Estimates from a network trained on simulations for known or invented materials (not simulated directly).

Within ML-r2SCAN+rVV10, non-crystalline W0.44Ti0.39Si0.09Nb0.08O2.48 (remark: a learned potential made the glass) is found to have an E_form of -2.68 eV atom⁻¹.
Within ML-r2SCAN+rVV10, non-crystalline As8Se68Te24 (remark: a learned potential made the glass) is found to have a density of 4.71 g cm⁻³.